Approximate values from a learned model:

When Cs2RbBr3 (Pm-3m) (at 300 K) is calculated with ML-r2SCAN+rVV10, the isotopically pure lattice thermal conductivity is 0.70 W/(m K).
When AlON2 (C2) (at 300 K) is calculated with ML-r2SCAN+rVV10, the isotopically pure lattice thermal conductivity is 18.4 W/(m K).
We ran ML-r2SCAN+rVV10 on Ac6Cd4Te11S2 (Pmm2) (at 300 K) and found that its isotopically pure lattice thermal conductivity is 1.01 W/(m K).
When LiRhF6 (R-3) (at 300 K) is calculated with ML-r2SCAN meta-GGA, the isotopically pure lattice thermal conductivity is 2.10 W/(m K).
When Ba2SeS (Cm) (at 300 K) is calculated with ML-r2SCAN meta-GGA, the isotopically pure lattice thermal conductivity is 3.8 W/(m K).
When kesterite Cu2BeSnS4 (temperature: 300) is calculated with ML-r2SCAN meta-GGA, the mean lattice thermal conductivity with one isotope of each element at 300 K by the Boltzmann equation in r2SCAN is 7.1 W/(m K).
We ran ML-r2SCAN+rVV10 on La2ZrS5 (Pnma) and found that its mean lattice thermal conductivity with one isotope of each element at 300 K by the Boltzmann equation in r2SCAN is 2.41 W/(m K).
When KRb3Cd2Ge2Te8 (Pm) is calculated with ML-r2SCAN+rVV10, the mean lattice thermal conductivity with one isotope of each element at 300 K by the Boltzmann equation in r2SCAN is 0.290 W/(m K).
We ran ML-r2SCAN+rVV10 on TmAgSe2 (P212121) (temperature: 300) and found that its mean lattice thermal conductivity with one isotope of each element at 300 K by the Boltzmann equation in r2SCAN is 0.84 W/(m K).
When BaScAgTe2Se (Cmcm) (at 300 K) is calculated with ML-r2SCAN+rVV10, the isotopically pure lattice thermal conductivity is 1.70 W/(m K).
When ScWF6 (R-3) (at 300 K) is calculated with ML-r2SCAN+U, the isotopically pure lattice thermal conductivity is 4.4 W/(m K).
When NaCaP (P-62m) (at 300 K) is calculated with ML-r2SCAN+rVV10, the isotopically pure lattice thermal conductivity is 4.2 W/(m K).
When Mg5Se3S2 (C2/m) (at 300 K) is calculated with ML-r2SCAN+rVV10, the isotopically pure lattice thermal conductivity is 5.0 W/(m K).
When C6H2CaO4S (Pbcm) (at 300 K) is calculated with ML-r2SCAN meta-GGA, the isotopically pure lattice thermal conductivity is 2.07 W/(m K).
We ran ML-r2SCAN meta-GGA on CaIn2GeN4 (Pmn2_1) and found that its mean lattice thermal conductivity with one isotope of each element at 300 K by the Boltzmann equation in r2SCAN is 21.7 W/(m K).
We ran ML-r2SCAN+rVV10 on MnZnBr4 (Pnma) (at 300 K) and found that its isotopically pure lattice thermal conductivity is 0.78 W/(m K).
We ran ML-r2SCAN+rVV10 on Sc15Ag5Te4P10Se6 (P-4m2) (at 300 K) and found that its isotopically pure lattice thermal conductivity is 2.38 W/(m K).
When AlCdGaCoS5 (P4122) is calculated with ML-r2SCAN+rVV10, the mean lattice thermal conductivity with one isotope of each element at 300 K by the Boltzmann equation in r2SCAN is 4.9 W/(m K).
We ran ML-r2SCAN meta-GGA on Ca5GeP2 (Pnma) (temperature: 300) and found that its mean lattice thermal conductivity with one isotope of each element at 300 K by the Boltzmann equation in r2SCAN is 1.86 W/(m K).
When CsMnAs (Cmc21) is calculated with ML-r2SCAN meta-GGA, the mean lattice thermal conductivity with one isotope of each element at 300 K by the Boltzmann equation in r2SCAN is 2.10 W/(m K).
When AcY2GaO6 (P2_1/c) is calculated with ML-r2SCAN meta-GGA, the mean lattice thermal conductivity with one isotope of each element at 300 K by the Boltzmann equation in r2SCAN is 2.52 W/(m K).
We ran ML-r2SCAN meta-GGA on La(SeH)2Cl (P2_1/m) (temperature: 300) and found that its mean lattice thermal conductivity with one isotope of each element at 300 K by the Boltzmann equation in r2SCAN is 1.49 W/(m K).
We ran ML-r2SCAN meta-GGA on AuVS2 (P6_3/mmc) (at 300 K) and found that its isotopically pure lattice thermal conductivity is 26.8 W/(m K).
When BaGa7Hg7P7PbS10 (R3m) is calculated with ML-r2SCAN meta-GGA, the mean lattice thermal conductivity with one isotope of each element at 300 K by the Boltzmann equation in r2SCAN is 1.04 W/(m K).